# ML estimates for known or invented materials

compound & space group & case & functional & formation energy [eV] \\
\hline
La4Sc2NiS5 & Pmmm & neutral S vacancy, S-rich & ML-r2SCAN+rVV10 & 5.06 \\
MgBe4Te5 & I-4m2 & neutral Te vacancy, Te-rich & ML-r2SCAN+rVV10 & 3.83 \\